Values estimated by a neural network for real and hypothetical materials (not first-principles results)

compound	symmetry	system	functional	adsorption energy of NH2 by r2SCAN [eV]
hexagonal Li₃NbO₃	#194	(101̄1) face	ML-DFT (r2SCAN)	-1.4